{"compound": "AlZn12Ge3Pt2", "space_group": "Cmc21, #36", "method": "ML-r2SCAN", "energy of the lowest plasmon mode [eV]": 14}
{"compound": "NbPd15B8", "space_group": "Cm, #8", "method": "ML-r2SCAN", "energy of the lowest plasmon mode [eV]": 17}
{"compound": "Mg2Ni2Ga3", "space_group": "C2/m, #12", "method": "ML-r2SCAN", "energy of the lowest plasmon mode [eV]": 15}
{"compound": "Mg2Rh5InGe2", "space_group": "P4/mbm, #127", "method": "ML-r2SCAN", "energy of the lowest plasmon mode [eV]": 16}
{"compound": "CaCrAl3", "space_group": "Pm-3m, #221", "method": "ML-r2SCAN", "energy of the lowest plasmon mode [eV]": 14}
{"compound": "Zn4Si7Ni2Pt2", "space_group": "C2, #5", "method": "ML-r2SCAN", "energy of the lowest plasmon mode [eV]": 18}
{"compound": "Sc2TiInN", "space_group": "R-3m", "method": "ML-r2SCAN", "energy of the lowest plasmon mode [eV]": 14}
{"compound": "MgAg6Zn5", "space_group": "Immm, #71", "method": "ML-r2SCAN", "energy of the lowest plasmon mode [eV]": 9}
{"compound": "Au7YSi2", "space_group": "Cmmm, #65", "method": "ML-r2SCAN", "energy of the lowest plasmon mode [eV]": 12}
{"compound": "Ca2TiAg3", "space_group": "P-3m1, #164", "method": "ML-r2SCAN", "energy of the lowest plasmon mode [eV]": 10}
{"compound": "Hf3NbSi2", "space_group": "Fmm2", "method": "ML-r2SCAN", "energy of the lowest plasmon mode [eV]": 19}
{"compound": "Hf3FeAu2N2", "space_group": "Cmmm, #65", "method": "ML-r2SCAN", "energy of the lowest plasmon mode [eV]": 14}
{"compound": "Zr3Rh2Mn3", "space_group": "P-62m", "method": "ML-r2SCAN", "energy of the lowest plasmon mode [eV]": 13}
{"compound": "Rh2NiAg3", "space_group": "P4/mmm, #123", "method": "ML-r2SCAN", "energy of the lowest plasmon mode [eV]": 10}
{"compound": "Ti4ClC2S", "space_group": "P-6m2, #187", "method": "ML-r2SCAN", "energy of the lowest plasmon mode [eV]": 20}
{"compound": "CrNi2Ir", "space_group": "P63/mmc, #194", "method": "ML-r2SCAN", "energy of the lowest plasmon mode [eV]": 17}